Approximate values from a learned model for real and hypothetical materials (not simulated directly)

triclinic FeTaO4 (P-1, no. 2)
functional: ML-r2SCAN+U and HSE06
electronic permittivity: 5.05

monoclinic PrC3O6 (C2/c, no. 15)
functional: ML-HSE06 hybrid DFT
electronic permittivity: 2.83

rhombohedral Sr3VGaB2Mo3S14 (R3m, no. 160)
functional: ML-r2SCAN meta-GGA
electronic permittivity: 7.43

trigonal ordered Zn4Ta1.875Nb0.125O9 (P3, no. 143)
functional: ML-HSE06 hybrid DFT
electronic permittivity: 4.17

orthorhombic GeO(SO4) (Pnma, no. 62)
functional: ML-HSE06 hybrid DFT
electronic permittivity: 2.80

monoclinic SnCdBr4 (P2/m, no. 10)
functional: ML-r2SCAN meta-GGA
electronic permittivity by r2SCAN: 4.40

Mn2WO4(PO4)2 (Pbcn)
functional: ML-r2SCAN meta-GGA
electronic permittivity: 4.13

trigonal CuBTeS (P-3m1, no. 164)
functional: ML-HSE06 hybrid DFT
electronic permittivity: 7.98